Machine-learning estimates, not calculations

We ran ML-estimated r2SCAN+rVV10 on a nickel monoaluminide (110) coating on titanium disilicide (010) (C49 type) (remark: this method has passed no lab check, and failed one on pairs that react) and found that its work of separation is 2.89 J/m².